# Properties predicted by machine learning for possibly hypothetical materials

Calculations on the Nb<sub>3</sub>B<sub>2</sub>(111) (P4/mbm)/AgSbF<sub>6</sub>(110) (Ia-3) interface with ML-r2SCAN+rVV10 (remark: this method failed a lab check) yield a work of separation of 3.3 J/m².
Calculations on Ga<sub>2</sub>Pd<sub>2</sub>Mg<sub>3</sub> (R-3m) with ML-DFT-r2SCAN yield a plasma frequency of 6.2 eV.